Estimated by a model fitted to DFT

* cubic TmAu (110) on a face-centered cubic Au (111) substrate: estimated r2SCAN+rVV10 interface separation energy 2.8 J m⁻²
* α-V3S (110) on a tetragonal WB (001) substrate: estimated r2SCAN+rVV10 interface separation energy 4.2 J m⁻²
* tetragonal Ti5Se4 (100) on a NaCl-type KH (110) substrate: estimated r2SCAN+rVV10 (remark: this method failed a lab check: work of separation) interface separation energy 0.4 J m⁻²
* hexagonal Hf2S (0001) on a hexagonal Ru (0001) substrate: estimated r2SCAN+rVV10 interface separation energy 5.2 J m⁻²
* P63/mmc Cr2AlC(0001) on P21/c MoO2(10-1): estimated r2SCAN+rVV10 interface separation energy 3.6 J m⁻²
* Im-3m Li(100) on Fm-3m NaF(100): estimated r2SCAN+rVV10 (remark: this method failed a lab check: work of separation) interface separation energy 0.5 J m⁻²
* monoclinic NbTe2 (10-1) on a hexagonal Cd (0001) substrate: estimated r2SCAN+rVV10 interface separation energy 0.5 J m⁻²
* cubic KHgF3 (110) on a marcasite-type OsSb2 (110) substrate: estimated r2SCAN+rVV10 interface separation energy 1.2 J m⁻²